Values estimated by a neural network for real and hypothetical materials:

According to ML-r2SCAN, melt-quenched amorphous Zr0.82Ca0.18O0.728N0.728 (remark: a learned potential made the glass) has a static dielectric constant of 26.2.
According to ML-r2SCAN, amorphous Ga18Ge34Se48 (remark: a learned potential made the glass) has a static dielectric constant of 18.2.
According to ML-r2SCAN, melt-quenched amorphous 80.2SiO2·16.2Al2O3·3.6B2O3 (remark: a learned potential made the glass) has a static dielectric constant of 4.47.
According to ML-r2SCAN, amorphous Si48Al30As22 oxide (remark: a learned potential made the glass) has a static dielectric constant of 5.15.